Estimates for ideal, clean interfaces

Formula; Theory; Remark; Work of separation [J/m²]
cubic Pt(100) on top of orthorhombic Cu₃Sn(001); estimated r²SCAN+rVV10; -; 3.77
cubic NdSe(100) on top of cubic BP(110); estimated r²SCAN+rVV10; this method failed a lab check: work of separation; 1.48
hexagonal Ti₂AlN(0001) on top of rhombohedral CaPtF₆(011̄2); estimated r²SCAN+rVV10; this method failed a lab check: work of separation; 6.56
hexagonal Ru(0001) on top of hexagonal MnAs(101̄0); estimated r²SCAN+rVV10; -; 2.82
R-3m LiPb(10-11) on I-42d ZnGeAs2(110); estimated r²SCAN+rVV10; this method failed a lab check: work of separation; 1.2
Cu3Au(111) on TiN(001) (rock salt structure); estimated r²SCAN+rVV10; this method has passed no lab check, and failed one on pairs that react; 1.78
cubic NbIr₃(100) on top of tetragonal AgIn₅Se₈(001); estimated r²SCAN+rVV10; this method failed a lab check: work of separation; 2.35
Cmcm TaB(001) on R-3m LaCuO2(11-20); estimated r²SCAN+rVV10; this method failed a lab check: work of separation; 2.06
trigonal Ti₃O(0001) on top of tetragonal NbAs(001); estimated r²SCAN+rVV10; -; 4.71
P6/mmm ScB2(10-11) on P63/mmc Ho(0001); estimated r²SCAN+rVV10; -; 2.98
cubic MgAu(100) on top of rhombohedral NaScO₂(101̄4); estimated r²SCAN+rVV10; this method failed a lab check: work of separation; 1.48
orthorhombic GdGaO₃(100) on top of cubic CeO₂(110); estimated r²SCAN+rVV10; -; 1.89
Hf(0001) deposited on MoSi₂(110); estimated r²SCAN+rVV10; this method has passed no lab check, and failed one on pairs that react; 4.34
rhombohedral Sr₂NBr(0001) on top of trigonal SnSe₂(0001); estimated r²SCAN+rVV10; -; 0.15
cubic YAg(100) on top of tetragonal MgH₂(110); estimated r²SCAN+rVV10; this method failed a lab check: work of separation; 1.61
orthorhombic BaAg₂(011) on top of hexagonal V₂AlC(0001); estimated r²SCAN+rVV10; -; 2.1
cubic Ir(100) on top of tetragonal LaOCl(001); estimated r²SCAN+rVV10; this method failed a lab check: work of separation; 0.68
cubic Cs(110) on top of monoclinic Cu₆Sn₅(001); estimated r²SCAN+rVV10; -; 1.05
rhombohedral MoS₂(0001) on top of cubic PbTiO₃(110); estimated r²SCAN+rVV10; -; 0.34
hexagonal Nb₄AlC₃(0001) on top of hexagonal Y₅Ge₃(0001); estimated r²SCAN+rVV10; -; 3.19
hexagonal Pt₂B(0001) on top of cubic LaMg₃(110); estimated r²SCAN+rVV10; -; 3.83
cubic Mo(110) on top of cubic RuTe₂(100); estimated r²SCAN+rVV10; this method failed a lab check: work of separation; 2.54
orthorhombic AlGaN₂(100) [wurtzite (11-20)] on top of cubic ScPdSb(110); estimated r²SCAN+rVV10; -; 1.78
trigonal Ni₂In₃(011̄1) on top of tetragonal Nb₃B₂(100); estimated r²SCAN+rVV10; -; 3.59
P4/mmm FePd(101) on Pmn21 Cu3AsS4(010); estimated r²SCAN+rVV10; this method failed a lab check: work of separation; 1.82
trigonal TiSe₂(0001) on top of orthorhombic CoGe₂(110); estimated r²SCAN+rVV10; -; 1.04
orthorhombic CrB(021) on top of monoclinic MgWO₄(010); estimated r²SCAN+rVV10; this method failed a lab check: work of separation; 1.82
Cmcm YGe(010) on Fd-3m YPt2(110); estimated r²SCAN+rVV10; -; 2.96
Os(0001) deposited on TiAl-ended Ti₃AlC(001); estimated r²SCAN+rVV10; this method has passed no lab check, and failed one on pairs that react; 4.48
tetragonal W₂B(001) on top of cubic TbN(100); estimated r²SCAN+rVV10; this method failed a lab check: work of separation; 3.25
cubic SnTe(100) on top of trigonal CaMg₂Bi₂(101̄1); estimated r²SCAN+rVV10; -; 0.56
orthorhombic TaNi₃(100) on top of cubic CdSe(111)A; estimated r²SCAN+rVV10; this method failed a lab check: work of separation; 1.57